| Crystal | Symmetry | Case | Theory | Remark | Result |
|---|---|---|---|---|---|
| ThOsNiH2 | #194 | (0001) surface plane | ML-r2SCAN | - | work function φ 2.9 eV |
| monoclinic Ir4Si5(10-1)/orthorhombic SnS(100) | - | - | ML-r²SCAN+rVV10 with HSE06 band edges | this method failed a lab check | n-type Schottky barrier 0.5 eV |